Estimated by a model fitted to DFT

ML-estimated r2SCAN+rVV10 gives the hexagonal La(0001)/X1-La2SiO5(10-1) interface (remark: this method failed a lab check: work of separation) a work per unit area to separate the interface into two free surfaces of 1.14 J/m^2.
ML-estimated r2SCAN+rVV10 gives P63/mmc Ru(0001) on P6/mmm TaB2(0001) a work per unit area to separate the interface into two free surfaces of 5.89 J/m^2.